Surrogate-model predictions

Task: estimate the ML-estimated HSE06 result for a P_N-P_Ga pair in gallium nitride (remark: shallow levels aren't counted).
Answer: charge-state transition level (+2/0) under the CBM 0.47 eV

Task: estimate the estimated HSE06 result for a F_i-Se_O pair in monoclinic hafnium oxide (remark: shallow levels aren't counted).
Answer: charge-state transition level (+1/-1) under the CBM 3.21 eV

Q: What does ML-estimated HSE06 give for S on O's site next to Ti on Zr's site in monoclinic ZrO2 [P21/c] (remark: shallow levels aren't counted)?
A: The charge-state transition level (+2/0) under the CBM is 3.19 eV.

Q: What does surrogate HSE06 give for a Mg_Si-Li_Si pair in low quartz (silica) (remark: shallow levels aren't counted)?
A: The charge-state transition level (-3/-4) under the CBM is 2.77 eV.

Q: What does ML-predicted HSE06 give for a K_i-H_i pair in monoclinic gallium oxide (remark: shallow levels aren't counted)?
A: The charge-state transition level (+2/0) under the CBM is 0.07 eV.

Task: estimate the ML-predicted HSE06 result for K on Zn's site next to La on Ga's site in InGaZnO4 [P2/m] (an ordered alloy) (remark: shallow levels aren't counted).
Answer: charge-state transition level (0/-1) under the CBM 2.19 eV

Q: What does estimated HSE06 give for vanadium at an interstitial site complexed with a substitutional Hf impurity at the Ga site in gallium phosphide (remark: shallow levels aren't counted)?
A: The charge-state transition level (+1/0) under the CBM is 0.18 eV.

Task: estimate the surrogate HSE06 result for a Si_O-Mo_Sn pair in rutile tin dioxide (remark: shallow levels aren't counted).
Answer: charge-state transition level (+1/0) under the CBM 0.6 eV